Values estimated by a neural network for materials that may not exist (not first-principles results)

BaRaF4 in Cmcm by ML-HSE06 -> predicted band gap with spin-orbit coupling 7.74 eV
SnCd$_8$Se$_6$S$_5$ in Cm, monoclinic, point defect F$_{\mathrm{S}}$ by ML-HSE06 (remark: further charges may be stable) -> transition level below conduction band (0/-1) 0.18 eV